Estimates, from a fitted model

# ML-estimated thermal conductivity [W/(m K)]; ML-estimated bulk modulus K [GPa]; ML-estimated linear thermal expansion coefficient [×10⁻⁶ K⁻¹]; ML-estimated enthalpy of formation ΔH_f [eV per atom]; ML-estimated modulus of elasticity [GPa]
TlBiS₁.₀₃O₀.₉₇: 0.88 37 17.2 -0.75 46.6
GaGeS₃: 2.54 40 11.1 -0.68 52
CaO₇W₃: 4.35 160 8.2 -2.29 188
CdGeN₂: 21.0 160 4.7 -0.13 195
Nd2Ni2Se2O3: 2.95 90 13.3 -2.15 113
CoMoSn: 8.2 170 9.7 -0.03 184
Y₅Si₀.₉Sb₂.₁: 1.32 68 11.9 -1.05 106
AlGeTe₃: 1.05 34 13.6 -0.34 40.8
B₄O₇Pt: 18.5 210 5.3 -2.26 317
Ba₀.₀₂Ca₀.₉₈Nb₂O₄: 8.0 160 7.3 -2.90 219
As₄NiSi₃: 7.3 90 7.6 -0.18 115
BeAl₁.₉₈Cr₀.₀₂O₄: 28.6 240 7.3 -3.42 397
AsFO₃PbSr: 1.03 45 16.7 -2.24 61
Yb₀.₂₅Y₀.₇₅Mg₂Sb₂: 2.34 46 13.4 -0.79 76
BaLi8S5: 2.80 41 22.7 -1.63 73
Cr₂Sb: 9.6 90 16.1 -0.03 114